Properties predicted by machine learning for known or invented materials (not simulated directly).

We ran ML-HSE06 on NdRbS2 in R-3m and found that its ε(0) is 12.0.

We ran ML-r2SCAN on CsKSn2O3 in Imm2 and found that its ε(0) is 9.3.

We ran ML-r²SCAN and r²SCAN+rVV10 on Ca2GeS4 in Pnma and found that its ε(0) is 8.0.

We ran ML-HSE06 on ordered Al1.75Ga0.25BN3 in P2_1 and found that its ε(0) is 8.2.

When Gd2Si2O7 in P-6m2 is calculated with ML-r²SCAN, with HSE06's ε∞, the ε(0) is 9.6.

When ZrTlTe3AuXe in P-1 is calculated with ML-r²SCAN and r²SCAN+rVV10, the ε(0) is 24.8.

We ran ML-r²SCAN and r²SCAN+rVV10 on AgInGeTe4 in I-4 and found that its ε(0) is 13.8.

We ran ML-r²SCAN+U and HSE06 on MgHg2Te4O10Cl2 in P-1 and found that its ε(0) is 18.0.